Surrogate-model predictions

crystal	method	remark	work of separation [J/m²]
ZrSi$_{2}$ (010) grown on PdTe$_{2}$ (0001)	ML-estimated r2SCAN+rVV10	-	2.42
Th (100) grown on CdP$_{2}$ (100)	ML-estimated r2SCAN+rVV10	this method failed a lab check: work of separation	1.67
ScTe (10-10) grown on Ac (111)	ML-estimated r2SCAN+rVV10	-	1.04
ThSe (100) grown on Nb$_{3}$B$_{2}$ (110)	ML-estimated r2SCAN+rVV10	-	3.13
CaWO$_{4}$ (001) grown on rhombohedral LaAlO$_{3}$ (10-14)	ML-estimated r2SCAN+rVV10	-	1.21
FeNi (100) grown on CuGaS$_{2}$ (110)	ML-estimated r2SCAN+rVV10	this method failed a lab check: work of separation	1.96
Hf (0001) grown on ScAs (100)	ML-estimated r2SCAN+rVV10	-	2.73
CaCd$_{2}$P$_{2}$ (10-11) grown on CaMg$_{2}$As$_{2}$ (10-11)	ML-estimated r2SCAN+rVV10	-	1.44
SrMg$_{2}$N$_{2}$ (10-11) grown on CuAlTe$_{2}$ (110)	ML-estimated r2SCAN+rVV10	-	0.92
R-3c Ga2O3(01-12) on Cmc21 Si2N2O(110)	ML-estimated r2SCAN+rVV10	-	3.14
VIr$_{3}$ (100) grown on SiGe (110)	ML-estimated r2SCAN+rVV10	this method failed a lab check: work of separation	4.49
Si$_{3}$Ge (112) [diamond structure (110)] grown on cubic GaN (110)	ML-estimated r2SCAN+rVV10	-	2.57
Sc$_{2}$C (10-10) grown on Pd$_{2}$Si (11-21)	ML-estimated r2SCAN+rVV10	-	2.91
AlAs (100) grown on NdS$_{2}$ (100)	ML-estimated r2SCAN+rVV10	-	1.15
LaRh (010) grown on KTaO$_{3}$ (110)	ML-estimated r2SCAN+rVV10	this method failed a lab check: work of separation	1.3
hexagonal Co (10-10) grown on RuAl$_{2}$ (101)	ML-estimated r2SCAN+rVV10	this method failed a lab check: work of separation	4.09
Ti$_{3}$AlC (111) grown on Tl (0001)	ML-estimated r2SCAN+rVV10	-	1.98
Gd$_{2}$BiO$_{2}$ (101) grown on Pd$_{3}$S (001)	ML-estimated r2SCAN+rVV10	-	1.94
TaN-terminated Ta$_{2}$N (11−21)–Pb (001) interface	ML-estimated r2SCAN+rVV10	this method has passed no lab check, and failed one on pairs that react	1.87
AlN (11-20) grown on RhF$_{3}$ (01-12)	ML-estimated r2SCAN+rVV10	-	2.59
MgAg (100) grown on Nb$_{3}$Si (100)	ML-estimated r2SCAN+rVV10	-	2.43
Pm-3m PrCd(100) on I-42d CuGaSe2(101)	ML-estimated r2SCAN+rVV10	this method failed a lab check: work of separation	2.41
Fm-3m TiC(100) on P63/mmc NiAs(10-10)	ML-estimated r2SCAN+rVV10	-	1.58
HfB$_{2}$ (10-11) grown on InBi (001)	ML-estimated r2SCAN+rVV10	-	1.08
Cs (110) grown on Cr$_{2}$AlC (10-10)	ML-estimated r2SCAN+rVV10	-	0.77
CuInTe$_{2}$ (110) grown on In$_{4}$Te$_{3}$ (010)	ML-estimated r2SCAN+rVV10	-	0.36
Cmcm HfSi2(021) on Fd-3m Ge(110)	ML-estimated r2SCAN+rVV10	this method failed a lab check: work of separation	1.82
P212121 Ag2SiO3(010) on Fm-3m RbCl(110)	ML-estimated r2SCAN+rVV10	-	0.58
P63/mmc Ti3Al(0001) on Pm-3m Ti3InN(111)	ML-estimated r2SCAN+rVV10	-	4.71
Ibam SiSe2(010) on P42/mnm GeO2(110)	ML-estimated r2SCAN+rVV10	-	0.27
TiAl (101) grown on trigonal GeO$_{2}$ (10-11)	ML-estimated r2SCAN+rVV10	this method failed a lab check: work of separation	2.71
R-3m CuAlO2(01-12) on I-42m Cu2CdGeSe4(001)	ML-estimated r2SCAN+rVV10	-	0.59